Approximate values: calculated results with some random noise added.

Based on approximate r2SCAN, the pairing energy for (N_O-Sr_Hf) (q = +1) formed from N_O (q = +3) + Sr_Hf (q = -2) (positive = bound) for N on O's site next to Sr on Hf's site in HfO2 (Pca21) is estimated at 1.13 eV.
The table lists the approximate r2SCAN E(d = 5.39 Å) − E(nearest pair) for q = 0 (lowest found) for Hf on La's site next to N on O's site in hexagonal La2O3 (P-3m1) as about 0.2 eV.
What does approximate HSE06 + SOC give for the conduction band lineup (Ge measured from Si0.53125Ge0.46875) of the interface of Si0.53125Ge0.46875 with Ge, strained to Si0.5Ge0.5 (001)? about -0.08 eV.
The work of separation obtained with approximate r2SCAN+rVV10 for the interface between AgMg(110) and aluminium diboride-type ScB2(10−11) is 1.99 J/m^2.
Method: approximate r2SCAN; property: barrier to migration along the (0 0 1) plane; structure: interstitial lanthanum (La_i) diffusion in tin monoxide (#129, tetragonal, triply positive) (remark: In r2SCAN a form with the displaced host atom further from the guest, or the host further rearranged, lies up to 0.3 eV below the lowest compact form); value: 1.54 eV.
Density functional theory with approximate HSE06 puts the partition energy in In0.5Al0.5P relative to In0.5Ga0.5P for silicon incorporated on aluminum, gallium or indium sites at the interface between In0.5Al0.5P and the In0.5Ga0.5P(001) substrate (2D concentration of 1.55×10¹⁴ atoms per cm²) at about 0.12 eV.
In the case of a substitutional Cd impurity (Ga or In site) at the In0.5Ga0.5As/InP(001) interface (2D concentration of 0.72×10¹⁴ atoms per cm²), the E(solute at interface) − E(solute in bulk In0.5Ga0.5As) from approximate r2SCAN is 0.03 eV.
Here the segregation free energy at grain boundaries (ΔF_seg) for Te dissolved in Rh at 700 K is given by approximate r2SCAN as -0.9 eV.
Approximate r2SCAN E_seg at the most stable site for Ti dissolved in Al at 600 K: about -0.41 eV.
Density functional theory with approximate HSE06 puts the energy on the substitutional site in the first atomic layer of Ge relative to the main interface site for thallium substituted for germanium or silicon at the interface of Ge grown on Si(111) (2D concentration of 1.95×10¹⁴ atoms per cm²) at 0.14 eV.
